# Properties predicted by machine learning for known or invented materials (not first-principles results)

With ML-HSE06 on a learned potential's paths, we obtain for Dy migration by the vacancy mechanism in Dy2FeAsO7 in Imma (charge: 2, path: the easiest) a barrier height for migration of 2.57 eV. Calculations on radium vacancy (V_Ra) diffusion in Sc2Ra3O5Se in #123 (ion charge: 2, path: the easiest) with ML-r2SCAN on a learned potential's paths yield a barrier height for migration of 2.12 eV.